Surrogate-model predictions

With estimated HSE06, we obtain for the C_{N}-Cl_{i} complex in AlN (remark: shallow levels aren't counted) a transition level above valence band (+4/+3) of 0.26 eV.

Calculations on Na on Hf's site next to interstitial Cu in HfZrO4 (Pc) (an ordered alloy) with ML-estimated HSE06 (remark: shallow levels aren't counted) yield a transition level above valence band (-2/-4) of 5.28 eV.

Calculations on the Co_{i}-Cu_{i} complex in Si with ML-HSE06 (remark: shallow levels aren't counted) yield a transition level above valence band (+2/+1) of 0.55 eV.

With ML-estimated HSE06, we obtain for Si on Zr's site next to interstitial Cu in monoclinic ZrO2 (P21/c) (remark: shallow levels aren't counted) a transition level above valence band (+1/-1) of 4.3 eV.

Calculations on Ge on Si's site next to Se on O's site in α-quartz SiO2 (P3221) with ML-predicted HSE06 (remark: shallow levels aren't counted) yield a transition level above valence band (0/-1) of 6.79 eV.

With ML-predicted HSE06, we obtain for the Mo_{Hf}-Li_{i} complex in monoclinic HfO2 (remark: shallow levels aren't counted) a transition level above valence band (+3/+2) of 2.41 eV.

With ML-predicted HSE06, we obtain for the Cl_{i}-Na_{i} complex in GaN (remark: shallow levels aren't counted) a transition level above valence band (+2/+1) of 1.96 eV.

Calculations on the F_{P}-Ga_{P} complex in InP with ML-HSE06 (remark: shallow levels aren't counted) yield a transition level above valence band (+3/+2) of 0.01 eV.

With ML-predicted HSE06, we obtain for a vacancy of P next to interstitial Cu in zinc-blende GaP (F-43m) (remark: shallow levels aren't counted) a transition level above valence band (0/-1) of 1.7 eV.

Calculations on I on O's site next to N on O's site in bixbyite In2O3 (Ia-3) with estimated HSE06 (remark: shallow levels aren't counted) yield a transition level above valence band (+2/0) of 1.58 eV.

Calculations on the Be_{C}-Be_{C} complex in diamond (C) with ML-estimated HSE06 (remark: shallow levels aren't counted) yield a transition level above valence band (-1/-2) of 3.22 eV.

With ML-HSE06, we obtain for Cl on O's site next to F on O's site in θ-Al2O3 (C2/m) (remark: shallow levels aren't counted) a transition level above valence band (+2/0) of 5.24 eV.

Calculations on the Hf_{Mg}-Ni_{i} complex in MgO with ML-estimated HSE06 (remark: shallow levels aren't counted) yield a transition level above valence band (+2/+1) of 5.09 eV.

Calculations on the H_{i}-Li_{i} complex in 4H-SiC (#186) with ML-predicted HSE06 (remark: shallow levels aren't counted) yield a transition level above valence band (+2/0) of 1.22 eV.